Estimated by a model fitted to DFT

compound  theory  remark  result
hexagonal AuSn(0001)/tetragonal BiOF(001) junction  ML-estimated r2SCAN+rVV10  this method failed a lab check: work of separation  ideal work of separation (W_sep) 0.34 J m-2
tetragonal SrNb₄O₆(001)/tetragonal BaHfN₂(001) junction  ML-estimated r2SCAN+rVV10  this method failed a lab check: work of separation  ideal work of separation (W_sep) 2.56 J m-2
Pm-3m TiRu(110) on Im-3 CoSb3(110)  ML-estimated r2SCAN+rVV10  this method failed a lab check: work of separation  ideal work of separation (W_sep) 2.98 J m-2
cubic Sc₂O₃(110)/cubic Bi₄Si₃O₁₂(110) junction  ML-estimated r2SCAN+rVV10  -  ideal work of separation (W_sep) 1.35 J m-2
tetragonal SrNb₄O₆(001)/cubic NiMnSb(100) junction  ML-estimated r2SCAN+rVV10  -  ideal work of separation (W_sep) 2.25 J m-2
tetragonal Nb₃B₂(110)/β-BiF₃(010) junction  ML-estimated r2SCAN+rVV10  this method failed a lab check: work of separation  ideal work of separation (W_sep) 2.03 J m-2
Pt(111) in contact with Zr-ended SrZrO₃(101)  ML-estimated r2SCAN+rVV10  this method failed a lab check: a work of adhesion's change between two substrates  separation work 1.43 J m-2
orthorhombic PtSi(100)/body-centered cubic W(100) junction  ML-estimated r2SCAN+rVV10  -  ideal work of separation (W_sep) 4.8 J m-2
tetragonal CoGa₃(111)/CaCu5-type YCo₅(0001) junction  ML-estimated r2SCAN+rVV10  -  ideal work of separation (W_sep) 3.68 J m-2
tetragonal CoPt(001)/tetragonal CrO₂(101) junction  ML-estimated r2SCAN+rVV10  -  ideal work of separation (W_sep) 3.13 J m-2
cubic Laves phase LuIr₂(100)/tetragonal WSi₂(001) junction  ML-estimated r2SCAN+rVV10  -  ideal work of separation (W_sep) 4.3 J m-2
W(110) in contact with Mo₅Si₃(101)  ML-estimated r2SCAN+rVV10  this method has passed no lab check, and failed one on pairs that react  separation work 4.99 J m-2